These calculated values have been blurred a little, so none is exact

We ran approximate HSE06 on one Sc atom in place of a host Si atom directly beside the O_C substitutional defect in 4H-SiC and found that its binding energy of the complex formed via O_C(+1) + Sc_Si(-1) → O_C–Sc_Si(0) is 2.13 eV.

When the +3 state of interstitial Mn atoms in HfO2 (Pca21) (polar orthorhombic, unpaired electrons: 4) is calculated with approximate r2SCAN (remark: r2SCAN's barrier changed by +0.44 eV from the smaller supercell to the larger, so it may not be converged in the cell's size), the energy barrier for diffusion (excluding formation) (along [0 0 1]) is 2.26 eV.